Machine-learning estimates, not calculations

With ML-predicted r2SCAN+rVV10, we obtain for TaNi2(001)/NbAs(101) an interfacial work of separation of 3.61 J/m2.
With ML-predicted r2SCAN+rVV10, we obtain for SrRuO3(100)/CuInSe2(110) (remark: this method failed a lab check: work of separation) an interfacial work of separation of 1.37 J/m2.
With ML-predicted r2SCAN+rVV10, we obtain for K2PtS2(001)/NiSi3P4(100) an interfacial work of separation of 0.35 J/m2.
Calculations on Ag(100)/YbIn(111) with ML-predicted r2SCAN+rVV10 yield an interfacial work of separation of 2 J/m2.